{"formula": "Ta6Al10Pd6Ru3Rh3", "sg": "R3m", "xc": "ML-r2SCAN", "ε_2 at 3 eV excluding the intraband (Drude) term": 16.7}
{"formula": "La2AuZn16", "sg": "R3m", "xc": "ML-r2SCAN", "ε_2 at 3 eV excluding the intraband (Drude) term": 14.2}
{"formula": "ULi4Y", "sg": "P6/mmm", "xc": "ML-r2SCAN", "ε_2 at 3 eV excluding the intraband (Drude) term": 6.04}
{"formula": "Zr4N", "sg": "Cmmm", "xc": "ML-r2SCAN", "ε_2 at 3 eV excluding the intraband (Drude) term": 13.3}
{"formula": "Co8InBi2", "sg": "Immm", "xc": "ML-r2SCAN", "ε_2 at 3 eV excluding the intraband (Drude) term": 12.6}
{"formula": "Sc5Ag2Sb", "sg": "I4/mcm", "xc": "ML-r2SCAN", "ε_2 at 3 eV excluding the intraband (Drude) term": 9.3}
{"formula": "Mn2VAl", "sg": "P4/mmm", "xc": "ML-r2SCAN", "ε_2 at 3 eV excluding the intraband (Drude) term": 18.5}
{"formula": "Sc4Pd3Zn", "sg": "Pmm2", "xc": "ML-r2SCAN", "ε_2 at 3 eV excluding the intraband (Drude) term": 8.6}
{"formula": "Sr2CaLaTe4", "sg": "P2/m", "xc": "ML-r²SCAN+rVV10", "ε_2 at 3 eV excluding the intraband (Drude) term": 1.35}
{"formula": "Y15As2Ru3Se7", "sg": "R3m", "xc": "ML-r2SCAN", "ε_2 at 3 eV excluding the intraband (Drude) term": 9.3}
{"formula": "Sc3Cr3Ni2B2C4N2", "sg": "C2/m", "xc": "ML-r2SCAN", "ε_2 at 3 eV excluding the intraband (Drude) term": 12.0}
{"formula": "AgMg4Fe5", "sg": "C2/m", "xc": "ML-r2SCAN", "ε_2 at 3 eV excluding the intraband (Drude) term": 12.0}